ML-r2SCAN+rVV10 predicts that Rb$_{3}$YSb$_{2}$Se$_{6}$ [C2/m] has a DOS effective mass m$_{d}$* of the conduction band of 0.65 mₑ.

ML-r2SCAN+rVV10 predicts that C$_{11}$H$_{14}$BrBiO$_{2}$ [P$\bar{1}$] has a DOS effective mass m$_{d}$* of the conduction band of 5.5 mₑ.

ML-r2SCAN+rVV10 gives AgBiF$_{4}$ [I$\bar{4}$] a DOS effective mass m$_{d}$* of the conduction band of 4.2 mₑ.

ML-r²SCAN predicts that Ra$_{3}$SrSn$_{2}$O$_{6}$ [C2/c] has a DOS effective mass m$_{d}$* of the conduction band of 1.30 mₑ.

ML-r²SCAN predicts that Sr$_{4}$SiTeSe [I2$_{1}$2$_{1}$2$_{1}$] has a DOS effective mass m$_{d}$* of the conduction band of 0.87 mₑ.

ML-r²SCAN predicts that BaLaSc$_{2}$GaCu$_{2}$O$_{9}$ [P$\bar{1}$] has a DOS effective mass m$_{d}$* of the conduction band of 5.2 mₑ.

ML-r2SCAN+rVV10 predicts that Sr$_{3}$Mg$_{2}$As$_{4}$ [C2/c] has a DOS effective mass m$_{d}$* of the conduction band of 1.56 mₑ.

ML-r2SCAN+rVV10 gives YAgS$_{2}$ [R$\bar{3}$m] a DOS effective mass m$_{d}$* of the conduction band of 1.99 mₑ.